Within ML-r²SCAN+rVV10, a stack of two Ta2S monolayers (remark: this method failed a lab check) is found to have a work of separation of 0.62 J m⁻². a stack of two CoO2I2 monolayers was studied in ML-r²SCAN+rVV10 (remark: this method failed a lab check), where its work of separation equals 0.28 J m⁻². a stack of two CrOsTe4 monolayers was studied in ML-r²SCAN+rVV10 (remark: this method failed a lab check), where its work of separation equals 0.43 J m⁻². a stack of two CrBiTe3 monolayers was studied in ML-r²SCAN+rVV10 (remark: this method failed a lab check), where its work of separation equals 0.31 J m⁻². Within ML-r²SCAN+rVV10, a stack of two RbF(H2O)2 monolayers (remark: this method failed a lab check) is found to have a work of separation of 0.55 J m⁻². a stack of two CaMgAs2Se6 monolayers was studied in ML-r²SCAN+rVV10 (remark: this method failed a lab check), where its work of separation equals 0.24 J m⁻². Within ML-r²SCAN+rVV10, a stack of two Y3Se4 monolayers (remark: this method failed a lab check) is found to have a work of separation of 0.29 J m⁻². a stack of two TiTe5 monolayers was studied in ML-r²SCAN+rVV10 (remark: this method failed a lab check), where its work of separation equals 0.29 J m⁻². a stack of two Zn2Co2S5 monolayers was studied in ML-r²SCAN+rVV10 (remark: this method failed a lab check), where its work of separation equals 0.46 J m⁻². a stack of two Pd2SbHf2 monolayers was studied in ML-r²SCAN+rVV10 (remark: this method failed a lab check), where its work of separation equals 0.43 J m⁻². a stack of two InSb2Se4Cl monolayers was studied in ML-r²SCAN+rVV10 (remark: this method failed a lab check), where its work of separation equals 0.33 J m⁻². Within ML-r²SCAN+rVV10, a stack of two TiOBr monolayers (remark: this method failed a lab check) is found to have a work of separation of 0.23 J m⁻².